hexagonal BiGa3Y3 in P63/m by ML-DFT-r2SCAN → unscreened plasma energy of free electrons 2.49 eV
tetragonal Ga8In2Si in P4/mmm by ML-DFT-r2SCAN → unscreened plasma energy of free electrons 7.81 eV
tetragonal GaAuBa4 in P4/mmm by ML-r2SCAN+rVV10 → unscreened plasma energy of free electrons 2.73 eV
hexagonal Rh4Ga12La7Sr2 in P-6 by ML-DFT-r2SCAN → unscreened plasma energy of free electrons 1.89 eV
hexagonal In3RhNi2Y3 in P-62m by ML-DFT-r2SCAN → unscreened plasma energy of free electrons 3.68 eV
tetragonal Pt2Li2Zr in I4/mmm by ML-DFT-r2SCAN → unscreened plasma energy of free electrons 4.78 eV
La6IrMg2 in C2/m by ML-DFT-r2SCAN → unscreened plasma energy of free electrons 2.57 eV
TlBiAsN in P-3m1 by ML-r2SCAN+rVV10 → unscreened plasma energy of free electrons 1.98 eV
trigonal Rh6Cu3InZr3Sr8 in P312 by ML-DFT-r2SCAN → unscreened plasma energy of free electrons 2.13 eV
cubic GaPd2Lu in Fm-3m by ML-DFT-r2SCAN → unscreened plasma energy of free electrons 6.34 eV
orthorhombic ordered Ba0.5Ca0.5La6Ga5 in Immm by ML-DFT-r2SCAN → unscreened plasma energy of free electrons 1.64 eV
monoclinic RhNbS4 in P2/m by ML-r2SCAN+rVV10 → unscreened plasma energy of free electrons 1.22 eV